Surrogate-model predictions

We ran ML-r²SCAN+rVV10 on F-43m LiAlGe(110) on R-3m NaRhO2(10-14) and found that its work per unit area to separate the interface into two free surfaces is 2.1 J/m².
We ran ML-r²SCAN+rVV10 on the rubidium oxide (111)/gold(I) iodide (001) interface and found that its work per unit area to separate the interface into two free surfaces is 0.4 J/m².
When the ErNiSb (110)/hexagonal boron nitride (0001) interface is calculated with ML-r²SCAN+rVV10, the work per unit area to separate the interface into two free surfaces is 0.4 J/m².
We ran ML-r²SCAN+rVV10 on I4/mmm Pt2Si(100) on Cmcm ZrGe2(001) and found that its work per unit area to separate the interface into two free surfaces is 2.5 J/m².
When C2/m NbSb2(10-1) on Pm-3n Mo3Si(100) is calculated with ML-r²SCAN+rVV10, the work per unit area to separate the interface into two free surfaces is 2.6 J/m².
When Ce(111) on Ca-ended CaTiO3(010) (orthorhombic perovskite structure) is calculated with ML-r²SCAN+rVV10 (remark: this method failed a lab check: a work of adhesion's change between two substrates), the reversible work per unit area to separate the interface into two free surfaces is 1.6 J/m².
When TiAl(101) on YVO4(100) (zircon structure) is calculated with ML-r²SCAN+rVV10 (remark: this method failed a lab check: a work of adhesion's change between two substrates), the reversible work per unit area to separate the interface into two free surfaces is 1.6 J/m².
We ran ML-r²SCAN+rVV10 on the TaIr₃ (111)/YbIn (111) interface and found that its work per unit area to separate the interface into two free surfaces is 3.5 J/m².
When the Cu₃Sn (100)/calcium orthovanadate (100) interface is calculated with ML-r²SCAN+rVV10 (remark: this method failed a lab check: work of separation), the work per unit area to separate the interface into two free surfaces is 0.6 J/m².
When the iridium (100)/NbPd₃ (101) interface is calculated with ML-r²SCAN+rVV10, the work per unit area to separate the interface into two free surfaces is 5.7 J/m².
We ran ML-r²SCAN+rVV10 on the protactinium (110)/dirhodium phosphide (110) interface and found that its work per unit area to separate the interface into two free surfaces is 4.4 J/m².
We ran ML-r²SCAN+rVV10 on CuAu (101) bonded to calcium stannate (001) (orthorhombic perovskite structure) (remark: this method failed a lab check: a work of adhesion's change between two substrates) and found that its reversible work per unit area to separate the interface into two free surfaces is 1.2 J/m².
We ran ML-r²SCAN+rVV10 on the aluminum diboride (0001)/zirconium monotelluride (112̄0) interface and found that its work per unit area to separate the interface into two free surfaces is 2.1 J/m².
When I4/mmm Ba2PbO4(112) on R3m GeTe(11-20) is calculated with ML-r²SCAN+rVV10, the work per unit area to separate the interface into two free surfaces is 0.9 J/m².
We ran ML-r²SCAN+rVV10 on copper (111) bonded to antimony trioxide (100) (valentinite structure) (remark: this method failed a lab check: a work of adhesion's change between two substrates) and found that its reversible work per unit area to separate the interface into two free surfaces is 0.5 J/m².
When the trigonal silicon nitride (101̄0)/lanthanum gallate (001) interface is calculated with ML-r²SCAN+rVV10, the work per unit area to separate the interface into two free surfaces is 3 J/m².